Rough figures, taken from calculations and perturbed at random

We ran approximate HSE06 on a complex of a C atom occupying an O site and Zr at a Hf site in HfO2 (space group Pca21) (remark: C_O–Zr_Hf(+6) has rearranged away from the named sites; the host may rearrange around C_O–Zr_Hf(+6); C_O–Zr_Hf(+6) may not be converged; the host may rearrange around C_O–Zr_Hf(+4); C_O–Zr_Hf(+4) may not be converged) and found that its transition level above valence band (+6/+4) is 3.01 eV. We ran approximate HSE06 on the Ca_Al-Cl_O complex in alpha-Al2O3 (remark: Ca_Al–Cl_O(-2) has rearranged away from the named sites; the host may rearrange around Ca_Al–Cl_O(-2); at or just beyond a band edge in HSE06) and found that its 0/-2 level relative to the VBM is 7.89 eV.